Estimated by a model fitted to DFT

* hexagonal Ru(101̄0) on a cubic HoTl(110) substrate: ML-r²SCAN+rVV10 work of separation 3.7 J/m²
* fcc Co(100) on a rhombohedral Pt₃Te₄(0001) substrate: ML-r²SCAN+rVV10 work of separation 1.8 J/m²
* Fm-3m HfN(100) on F-43m BeS(110): ML-r²SCAN+rVV10 (remark: this method failed a lab check: work of separation) work of separation 0.9 J/m²
* Al₂O₃(0001) (corundum structure)–Sr(111) interface: ML-r²SCAN+rVV10 (remark: this method failed a lab check: a work of adhesion's change between two substrates) work of separation 1.5 J/m²
* I-42m NiSi3P4(102) on R-3m B6P(10-11): ML-r²SCAN+rVV10 work of separation 3.4 J/m²
* monoclinic TaTe₂(201̄) on a monoclinic MoO₂(101̄) substrate: ML-r²SCAN+rVV10 work of separation 0.4 J/m²
* P63/mmc Tb(0001) on Fd-3m ZrW2(110): ML-r²SCAN+rVV10 work of separation 3.9 J/m²
* cubic PbS(100) on a brownmillerite Ba₂In₂O₅(100) substrate: ML-r²SCAN+rVV10 work of separation 1 J/m²
* cubic Mo₃Si(100) on a cubic BAs(100) substrate: ML-r²SCAN+rVV10 (remark: this method failed a lab check: work of separation) work of separation 3.2 J/m²
* cubic TaN(100) on an orthorhombic YAlO₃(001) substrate: ML-r²SCAN+rVV10 (remark: this method failed a lab check: work of separation) work of separation 1.5 J/m²
* fcc Au(100) on a 1T'-MoTe₂(001) substrate: ML-r²SCAN+rVV10 work of separation 1 J/m²
* orthorhombic VB(001) on a bcc Mo(100) substrate: ML-r²SCAN+rVV10 work of separation 5.5 J/m²
* fcc Pd(111) on an orthorhombic AlTaO₄(010) substrate: ML-r²SCAN+rVV10 (remark: this method failed a lab check: work of separation) work of separation 1.3 J/m²
* rhombohedral TlBiTe₂(0001) on an orthorhombic La₃TaO₇(110) substrate: ML-r²SCAN+rVV10 work of separation 0.8 J/m²
* KTaO₃(110) (cubic perovskite type)–CuZn(110) interface: ML-r²SCAN+rVV10 (remark: this method failed a lab check: a work of adhesion's change between two substrates) work of separation 0.7 J/m²
* trirutile ZnSb₂O₆(100) on a tetragonal Ba₃In₂O₆(001) substrate: ML-r²SCAN+rVV10 work of separation 0.7 J/m²
* I4/mmm In(001) on Pm-3m LuPd(100): ML-r²SCAN+rVV10 work of separation 2.6 J/m²
* tetragonal NbAs(001) on a η′-Cu₆Sn₅(001) substrate: ML-r²SCAN+rVV10 work of separation 3.4 J/m²
* fcc Ag(110) on an orthorhombic PtGeSe(010) substrate: ML-r²SCAN+rVV10 (remark: this method failed a lab check: work of separation) work of separation 1.3 J/m²
* monoclinic CuAl(112̄) on a hexagonal NbB₂(101̄1) substrate: ML-r²SCAN+rVV10 work of separation 2.7 J/m²
* Im-3m Mo(110) on P4/mcc NbTe4(111): ML-r²SCAN+rVV10 work of separation 2.6 J/m²
* hexagonal LaGa₂(0001) on an orthorhombic SiS₂(100) substrate: ML-r²SCAN+rVV10 (remark: this method failed a lab check: work of separation) work of separation 1.6 J/m²
* CsCl-type YbIn(110) on a cubic YB₁₂(111) substrate: ML-r²SCAN+rVV10 work of separation 3.5 J/m²
* cubic BaNbO₃(100) on a monoclinic As₂Te₃(100) substrate: ML-r²SCAN+rVV10 (remark: this method failed a lab check: work of separation) work of separation 0.8 J/m²
* cubic CoSi₂(111) on a cubic LuPd(110) substrate: ML-r²SCAN+rVV10 work of separation 3.1 J/m²
* tetragonal Ni₂B(101) on a marcasite-type CuSe₂(001) substrate: ML-r²SCAN+rVV10 work of separation 2.4 J/m²
* I-4 Ni3P(110) on P-4m2 CdZnTe2(100) [zincblende (110)]: ML-r²SCAN+rVV10 (remark: this method failed a lab check: work of separation) work of separation 1 J/m²
* Pmmn TaNi3(010) on Pnma BiF3(010): ML-r²SCAN+rVV10 (remark: this method failed a lab check: work of separation) work of separation 1.6 J/m²
* trigonal Ti₂O(0001) on a trigonal ThCu₂P₂(0001) substrate: ML-r²SCAN+rVV10 (remark: this method failed a lab check: work of separation) work of separation 3.3 J/m²
* orthorhombic PtGe(001) on a fcc Cu(111) substrate: ML-r²SCAN+rVV10 work of separation 2.5 J/m²
* TiSi₂(010) (Cmcm) on a hexagonal AuSn(101̄0) substrate: ML-r²SCAN+rVV10 work of separation 2.2 J/m²
* hexagonal Ru(101̄1) on a hexagonal AlN(101̄0) substrate: ML-r²SCAN+rVV10 (remark: this method failed a lab check: work of separation) work of separation 2.8 J/m²